Machine-learning estimates, not calculations

Q: What does ML-estimated HSE06 give for a pair made of a nickel interstitial and substitutional sulfur on the oxygen site in m-hafnium dioxide (remark: shallow levels aren't counted)?
A: The transition level above valence band (+2/+1) is 2.42 eV.

Task: estimate the ML-HSE06 result for vacancy-mediated niobium diffusion on the carbon sublattice in 3C-silicon carbide (1- charge state).
Answer: migration barrier 5.37 eV

Q: What does surrogate HSE06 give for a pair made of a hydrogen interstitial and substitutional tellurium on the oxygen site in anatase titania [I4<sub>1</sub>/amd, No. 141]?
A: The binding energy (positive if they attract) (between neutral defects) is 0.14 eV.

Task: estimate the ML-predicted HSE06 result for Ba on La's site next to Te on O's site in hexagonal La2O3 [P-3m1] (remark: shallow levels aren't counted).
Answer: transition level below conduction band (+7/+5) 4.86 eV

Q: What does ML-HSE06 give for As on O's site next to Sr on Zr's site in HfZrO4 [Pc] (an ordered alloy)?
A: The binding energy (positive if they attract) (As_O(+1) + Sr_Zr(-2) → As_O–Sr_Zr(-1)) is 0.85 eV.

Task: estimate the surrogate HSE06 result for a pair made of a nitrogen interstitial and substitutional tantalum on the zirconium site in monoclinic zirconium oxide [P2<sub>1</sub>/c, No. 14] (remark: shallow levels aren't counted).
Answer: transition level above valence band (+5/+4) 0.11 eV

Task: estimate the ML-predicted HSE06 result for Hf on Al's site next to Si on N's site in wurtzite AlN [P63mc].
Answer: binding energy (positive if they attract) (between neutral defects) 3.34 eV

Task: estimate the ML-estimated HSE06 result for a pair made of substitutional manganese on the gallium site and substitutional arsenic on the gallium site in α-gallium(III) nitride (remark: shallow levels aren't counted).
Answer: transition level above valence band (+2/+1) 0.74 eV

Task: estimate the ML-estimated r²SCAN result for vacancy-mediated chlorine diffusion on the oxygen sublattice in bixbyite yttrium(III) oxide (1+ charge state).
Answer: migration barrier 2.76 eV

Q: What does ML-predicted HSE06 give for a pair made of substitutional sodium on the aluminum site and substitutional lithium on the aluminum site in corundum (aluminium oxide) (remark: shallow levels aren't counted)?
A: The transition level above valence band (0/-1) is 1.55 eV.

Task: estimate the surrogate HSE06 result for Cu on Si's site next to N on Si's site in Si2N2O [Cmc21].
Answer: binding energy (positive if they attract) (Fermi level at the valence band's top) 0.97 eV

Q: What does ML-predicted HSE06 give for a pair made of substitutional hafnium on the silicon site and substitutional iron on the silicon site in alpha-quartz silicon dioxide [P3<sub>2</sub>21, No. 154] (remark: shallow levels aren't counted)?
A: The transition level above valence band (+1/0) is 0.96 eV.

Task: estimate the estimated r²SCAN result for Zn<sub>i</sub> diffusion in β-silicon nitride (neutral charge state).
Answer: migration barrier 0.09 eV

Task: estimate the ML-predicted r²SCAN result for vacancy-mediated strontium diffusion on the gallium sublattice in β-gallia (4- charge state).
Answer: migration barrier 2.27 eV

Q: What does ML-estimated HSE06 give for a pair made of a silicon self-interstitial and a nickel interstitial in diamond cubic silicon (remark: shallow levels aren't counted)?
A: The transition level above valence band (0/-1) is 1.04 eV.

Task: estimate the estimated HSE06 result for Zr on Zn's site next to a vacancy of O in InGaZnO4 [P2/m] (an ordered alloy) (remark: shallow levels aren't counted).
Answer: transition level above valence band (+4/+2) 1.98 eV

Q: What does ML-predicted HSE06 give for a pair made of substitutional tantalum on the silicon site and silicon on the hafnium site in zircon-type hafnium orthosilicate?
A: The binding energy (positive if they attract) (Si_Hf(+1) + Ta_Si(+1) → Si_Hf–Ta_Si(+2)) is 0.43 eV.